# Estimates from a network trained on simulations for materials that may not exist (not first-principles results)

ML-r²SCAN+rVV10 with HSE06 band edges run on monolayer Bi2Se3 on NiTe2 (remark: this method failed a lab check) finished: electron barrier = -0.62 eV
ML-r2SCAN meta-GGA run on Pd (Fm3̄m), Sc as a dilute alloying solute finished: heat of solution from its element = -3.69 eV
ML-r²SCAN+rVV10 run on amorphous Ca51Sr30B19 oxide (remark: a learned potential made the glass) finished: density = 3.41 g/cm³
ML-r2SCAN meta-GGA run on Si-In-Ge-O glass (cation ratio Si:In:Ge = 44:38:18) (remark: a learned potential made the glass) finished: static dielectric constant = 8.4
ML-r²SCAN+D3 run on silicon-antimony-tellurium glass (16 at.% Si, 18 at.% Sb and 66 at.% Te) (remark: a learned potential made the glass) finished: formation energy = 0.02 eV/atom
ML-r²SCAN+rVV10 run on (210) Zn₂Sn₂SbAs₃ surface (C2) finished: surface energy = 0.75 J/m²
ML-r2SCAN meta-GGA run on Hf₃ON (R3̄) finished: predicted band gap = 0.00 eV
ML-r2SCAN meta-GGA run on Ce4CoAg (C2/c) finished: plasma frequency = 1.82 eV
ML-r2SCAN meta-GGA run on BiSn2 (P6222) finished: bulk modulus = 47.4 GPa
ML-HSE06 hybrid DFT run on Sr₃Cu₄Sn₂ (C2/m) finished: predicted band gap = 0.00 eV
ML-r²SCAN+rVV10 run on Fm-3m PbF2(111) on Fm-3m Ir(100) (remark: this method failed a lab check) finished: work of separation = 1.21 J/m²
ML-HSE06 with spin–orbit coupling run on In₀.₄₃₇₅Ga₀.₅₆₂₅As₀.₃₇₅Sb₀.₆₂₅–InP heterointerface (substrate: GaSb(001)) (remark: this method failed a lab check) finished: hole barrier from the first layer into the second = 0.67 eV
ML-r²SCAN+U run on Ba₃SrPb₈F₂₄ (P6̄m2) finished: hole mass = 6.8 m_e
ML-r²SCAN+U run on CsFe₃V₂O₁₀ (R3) finished: energy of formation = -2.02 eV per atom
ML-r²SCAN with HSE06 band edges run on K₃MnCrO₈ (R3m), carbon replacing oxygen (CO) (remark: further charges may be stable) finished: transition level above valence band (0/-1) = 2.54 eV
ML-r²SCAN+U run on BaPr2Mn4GaO10 (P4/mmm) finished: energy of formation = -2.65 eV per atom